Surrogate-model predictions

[ML-r²SCAN+rVV10] RbGeBr3 (space group Cmcm, no. 63), (010)-oriented surface: surface energy = 0.2 J/m2
[ML-r2SCAN] LiCu5Ti12O30 (space group Amm2, no. 38), (010)-oriented surface: surface energy = 0.9 J/m2
[ML-r2SCAN] LaPd2Zn (space group C2/m, no. 12), (113)-oriented surface: surface energy = 1.1 J/m2
[ML-r2SCAN] AcZr3TiN4 (space group I4/m, no. 87), (001)-oriented surface: surface energy = 1.2 J/m2
[ML-r2SCAN] Pt3In3Sn4 (space group Im-3m), (110) surface: surface energy = 0.6 J/m2
[ML-r²SCAN+rVV10] KAgSnTe2 (space group P4/nmm), (110) surface: surface energy = 0.3 J/m2
[ML-r2SCAN] Zr8Ni9Sn8 (space group F-43m), (111) surface: surface energy = 1.8 J/m2
[ML-r²SCAN+rVV10] B2Se2S (space group C2/m, no. 12), (40-1)-oriented surface: surface energy = 0.2 J/m2